Surrogate-model predictions

* zinc(II) oxide, As–Mn defect pair (AsZn–MnZn): ML-predicted hybrid DFT (HSE06) binding energy E_b for neutral pair from neutral constituents (energy cost of separating the pair) 0.26 eV
* β-silicon nitride, Ba–Ga defect pair (BaSi–GaN): ML-predicted hybrid DFT (HSE06) (remark: shallow levels aren't counted) transition level ε(+3/+2) measured from the VBM 0.72 eV
* cubic scandium(III) oxide (No. 206), Al–Be defect pair (AlSc–BeSc): ML-hybrid DFT (HSE06) (remark: shallow levels aren't counted) transition level ε(0/-1) measured from the VBM 1.2 eV
* disilicon dinitride oxide (No. 36), Ca–H defect pair (Ca_Si–H_i): ML-estimated hybrid DFT (HSE06) (remark: shallow levels aren't counted) transition level ε(0/-1) measured from the VBM 1.51 eV
* ceria (cerium(IV) oxide), La–H defect pair (La_Ce–H_i): ML-hybrid DFT (HSE06) (remark: shallow levels aren't counted) transition level ε(+2/+1) measured from the VBM 0.41 eV
* polar orthorhombic hafnium dioxide (No. 29), Ca–Mn defect pair (Ca_Hf–Mn_i): surrogate hybrid DFT (HSE06) (remark: shallow levels aren't counted) transition level ε(+2/+1) measured from the VBM 1.98 eV
* gallium(III) nitride, Mn–W defect pair (MnGa–WGa): estimated hybrid DFT (HSE06) binding energy E_b for E_F = E_v + E_g/2 (energy cost of separating the pair) 1.27 eV
* zinc(II) selenide, Al interstitial migration, q = 0: ML-hybrid DFT (HSE06) migration barrier 0.97 eV
* IGZO (No. 10), W–W defect pair (WGa–WIn), ordered alloy structure: ML-estimated hybrid DFT (HSE06) binding energy E_b for (W_Ga–W_In)^{+3} formed from W_Ga^{+1} + W_In^{+2} (energy cost of separating the pair) -0.37 eV
* 4H-silicon carbide, As–S defect pair (AsSi–SC): surrogate hybrid DFT (HSE06) (remark: shallow levels aren't counted) transition level ε(+2/+1) measured from the VBM 1.52 eV
* HZO (No. 7), P–Sc defect pair (PHf–ScHf), ordered alloy structure: estimated hybrid DFT (HSE06) binding energy E_b for (P_Hf–Sc_Hf)^{+1} formed from P_Hf^{+1} + Sc_Hf^{0} (energy cost of separating the pair) 0.35 eV
* zinc-blende InP (F-43m), As on In's site next to Sn on In's site: ML-estimated hybrid DFT (HSE06) (remark: shallow levels aren't counted) transition level ε(+2/+1) measured from the VBM 0.54 eV
* magnesia, Cl interstitial migration, q = -1: ML-predicted hybrid DFT (HSE06) migration barrier 1.58 eV
* tetragonal strontium titanium oxide (No. 140), Na–Si defect pair (NaSr–SiSr): estimated hybrid DFT (HSE06) binding energy E_b for neutral pair from neutral constituents (energy cost of separating the pair) 2.64 eV
* titania (No. 141), Ni interstitial migration, anatase, q = +3: ML-hybrid DFT (HSE06) migration barrier 0.88 eV
* aluminum nitride, Zr–Fe defect pair (Zr_Al–Fe_i): ML-estimated hybrid DFT (HSE06) binding energy E_b for neutral pair from neutral constituents (energy cost of separating the pair) 0.84 eV
* argutite (germanium oxide), Al–Sn defect pair (AlGe–SnGe): ML-estimated hybrid DFT (HSE06) binding energy E_b for (Al_Ge–Sn_Ge)^{0} formed from Al_Ge^{0} + Sn_Ge^{0} (energy cost of separating the pair) 0.05 eV
* 2H-tungsten disulphide, La–Ni defect pair (LaW–NiW): estimated hybrid DFT (HSE06) (remark: shallow levels aren't counted) transition level ε(-2/-3) measured from the VBM 1.35 eV
* C-type yttrium(III) oxide, Na–O defect pair (NaY–OY): estimated hybrid DFT (HSE06) (remark: shallow levels aren't counted) transition level ε(-5/-6) measured down from the CBM 0.21 eV
* baddeleyite (zirconium oxide), Sb–F defect pair (Sb_Zr–F_i): surrogate hybrid DFT (HSE06) binding energy E_b for (Sb_Zr–F_i)^{+1} formed from Sb_Zr^{+1} + F_i^{0} (energy cost of separating the pair) 0 eV
* lanthanum(III) oxide (No. 164), Te interstitial migration, hexagonal, q = -2: ML-estimated DFT (r2SCAN) migration barrier 1.01 eV
* carbon (No. 227), W interstitial migration, diamond-cubic, q = +2: ML-DFT (r2SCAN) migration barrier 3.76 eV
* SiO2 (P3221), Br migration by the interstitial mechanism, α-quartz, charge +1: ML-estimated DFT (r2SCAN) migration barrier 0.54 eV
* zircon-type hafnium orthosilicate, Cu–Na defect pair (Cu_i–Na_i): ML-predicted hybrid DFT (HSE06) binding energy E_b for (Cu_i–Na_i)^{-2} formed from Cu_i^{-1} + Na_i^{-1} (energy cost of separating the pair) 0.75 eV
* gallium(III) phosphide, Ge–W defect pair (GeGa–WGa): estimated hybrid DFT (HSE06) (remark: shallow levels aren't counted) transition level ε(+3/+2) measured down from the CBM 2.03 eV
* β-gallia, H–Li defect pair (H_i–Li_i): surrogate hybrid DFT (HSE06) binding energy E_b for Fermi level at the host's own trapped hole's level (energy cost of separating the pair) -0.23 eV
* aluminium oxide (No. 167), As interstitial migration, corundum, q = +1: estimated DFT (r2SCAN) migration barrier 2.19 eV
* diamond-cubic Ge (Fd-3m), Hf on Ge's site next to Mg on Ge's site: surrogate hybrid DFT (HSE06) binding energy E_b for (Hf_Ge–Mg_Ge)^{-1} formed from Hf_Ge^{0} + Mg_Ge^{-2} + h⁺ (energy cost of separating the pair) 0.29 eV
* yttrium oxyfluoride (No. 166), Ti–vacancy pair moving on the Y sublattice, rhombohedral, q = -2: surrogate DFT (r2SCAN) migration barrier 3.12 eV
* bixbyite indium sesquioxide, N–S defect pair (NO–SO): ML-hybrid DFT (HSE06) binding energy E_b for (N_O–S_O)^{-1} formed from N_O^{-1} + S_O^{0} (energy cost of separating the pair) 0.15 eV
* CaF2 (Fm-3m), Nb migration by the interstitial mechanism, fluorite-type, charge +3: ML-estimated hybrid DFT (HSE06) migration barrier 2.3 eV
* wurtzite beryllia, Ca–In defect pair (CaBe–InBe): ML-predicted hybrid DFT (HSE06) (remark: shallow levels aren't counted) transition level ε(+2/+1) measured from the VBM 0.14 eV